Surrogate-model predictions

| Crystal | Case | Method | Remark | +6/+5 charge-state transition energy above the VBM [eV] |
|---|---|---|---|---|
| polar orthorhombic HfO2 | complex of an extra, interstitial Co atom and a Mn interstitial | ML-estimated HSE06 | shallow levels aren't counted | 1.32 |